Machine-learning estimates, not calculations

With surrogate r²SCAN+rVV10, we obtain for a Pt₂Si₃(0001)/Ti₂AlC(0001) stack a work per unit area to separate the interface into two free surfaces of 4.3 J/m². With surrogate r²SCAN+rVV10, we obtain for a TiC(100)/ZnGeP₂(110) stack (remark: this method failed a lab check: work of separation) a work per unit area to separate the interface into two free surfaces of 1.09 J/m². With surrogate r²SCAN+rVV10, we obtain for P63/mcm Y5Ge3(10-10) on Pm-3m LiTl(100) a work per unit area to separate the interface into two free surfaces of 1.89 J/m². Calculations on a Na(110)/Co₂MnSi(110) stack with surrogate r²SCAN+rVV10 yield a work per unit area to separate the interface into two free surfaces of 1.41 J/m². With surrogate r²SCAN+rVV10, we obtain for a MgPd(110)/ZrGe₂(010) stack a work per unit area to separate the interface into two free surfaces of 2.47 J/m². Calculations on R-3c ScBO3(10-11) on Ima2 Ca2Ga2O5(010) with surrogate r²SCAN+rVV10 yield a work per unit area to separate the interface into two free surfaces of 1.21 J/m². Calculations on R-3m LiPb(01-12) on P-6m2 WN(10-10) with surrogate r²SCAN+rVV10 yield a work per unit area to separate the interface into two free surfaces of 1.13 J/m². Calculations on a PtGe₂(010)/Cu₃TaSe₄(100) stack with surrogate r²SCAN+rVV10 (remark: this method failed a lab check: work of separation) yield a work per unit area to separate the interface into two free surfaces of 0.76 J/m². With surrogate r²SCAN+rVV10, we obtain for a Pt₂Si₃(0001)/SrY₂O₄(100) stack (remark: this method failed a lab check: work of separation) a work per unit area to separate the interface into two free surfaces of 1.3 J/m². With surrogate r²SCAN+rVV10, we obtain for a CdSnP₂(110)/TbN(100) stack a work per unit area to separate the interface into two free surfaces of 0.91 J/m². Calculations on a NbIr₃(100)/HfGe₂(001) stack with surrogate r²SCAN+rVV10 yield a work per unit area to separate the interface into two free surfaces of 4.54 J/m². Calculations on a Ge(100)/TiCoSb(110) stack with surrogate r²SCAN+rVV10 yield a work per unit area to separate the interface into two free surfaces of 2.45 J/m². Calculations on a HfS₃(001)/ZnSe(110) stack with surrogate r²SCAN+rVV10 yield a work per unit area to separate the interface into two free surfaces of 0.22 J/m². With surrogate r²SCAN+rVV10, we obtain for the Cu₃Au(111)/CoSi(001) interface (remark: this method has passed no lab check, and failed one on pairs that react) a reversible work per unit area to separate the interface into two free surfaces of 2.9 J/m². With surrogate r²SCAN+rVV10, we obtain for a PtTe₂(0001)/Sr₂Si(100) stack (remark: this method failed a lab check: work of separation) a work per unit area to separate the interface into two free surfaces of 0.97 J/m². Calculations on a Cs₂S₃(110)/LiRhO₂(0001) stack with surrogate r²SCAN+rVV10 yield a work per unit area to separate the interface into two free surfaces of 0.57 J/m². Calculations on a FeNi₃(111)/Ti₂GaN(0001) stack with surrogate r²SCAN+rVV10 yield a work per unit area to separate the interface into two free surfaces of 5.43 J/m². With surrogate r²SCAN+rVV10, we obtain for a Cu₂GeTe₃(010)/Cs₂SnCl₆(110) stack (remark: this method failed a lab check: work of separation) a work per unit area to separate the interface into two free surfaces of 0.16 J/m². With surrogate r²SCAN+rVV10, we obtain for a TiRu(110)/PdSb₂(110) stack a work per unit area to separate the interface into two free surfaces of 2.99 J/m². With surrogate r²SCAN+rVV10, we obtain for a cubic TaN(100)/KDyS₂(101̄1) stack (remark: this method failed a lab check: work of separation) a work per unit area to separate the interface into two free surfaces of 0.77 J/m². With surrogate r²SCAN+rVV10, we obtain for a LaS(100)/Si₂N₂O(010) stack (remark: this method failed a lab check: work of separation) a work per unit area to separate the interface into two free surfaces of 1.9 J/m². With surrogate r²SCAN+rVV10, we obtain for Pm-3m TmTl(111) on Pmmn Cu3Al(100) a work per unit area to separate the interface into two free surfaces of 2.31 J/m². With surrogate r²SCAN+rVV10, we obtain for a Ni₃Si(100)/Hf(101̄0) stack a work per unit area to separate the interface into two free surfaces of 5.13 J/m². With surrogate r²SCAN+rVV10, we obtain for Pm-3m CsBr(110) on Fm-3m LiCl(100) a work per unit area to separate the interface into two free surfaces of 0.27 J/m².